crystal & space group & system & method & remark & result \\
\hline
amorphous B67Si28Na5 oxide & - & - & ML-r²SCAN+rVV10 & a learned potential made the glass & formation energy E_f -2.66 eV atom⁻¹ \\
In36TcTe18Se17 & P3m1, #156 & - & ML-r²SCAN and r²SCAN+rVV10 & - & total (electronic + ionic) dielectric constant 11.7 \\
a-(ZnO)0.63(GeO2)0.265(Al2O3)0.105 & - & - & ML-r²SCAN+rVV10 & a learned potential made the glass & formation energy E_f -1.96 eV atom⁻¹ \\
MgB2C2 & Cmce & P on C's site, in the growth that favours it most & ML-r²SCAN with HSE06 band edges & further charges may be stable & formation energy (EF = Eg/2) 2.26 eV \\
Zr2TiMn3Sb3 & P4/nmm, #129 & - & ML-r2SCAN & - & free-carrier plasma frequency 2.27 eV \\
Ca5Cu2N4 & P4/ncc, #130 & - & ML-HSE06 & - & estimated energy band gap 1.31 eV \\
zinc orthovanadate & Cmce, #64 & - & ML-evGW0 & - & estimated energy band gap 5.07 eV \\
dicesium plutonium hexachloride & C2/m, #12 & - & ML-r²SCAN+rVV10 & - & estimated energy band gap 1.17 eV \\
CaAgMoReO8 & P2/c, #13 & - & ML-r2SCAN & - & estimated energy band gap 1.91 eV \\
ordered LiGe0.5Si0.5S2 & Pnc2, #30 & vacancy on the Ge sublattice, in the growth environment that most promotes this defect & ML-r²SCAN with HSE06 band edges & further charges may be stable & formation energy (EF = Eg/2) 0.90 eV \\
BaCuTeF & P21/m, #11 & - & ML-HSE06 & - & estimated energy band gap 2.12 eV \\
SiV3O9 & R3m & - & ML-r²SCAN+U & - & CBM effective mass 4.0 m0 \\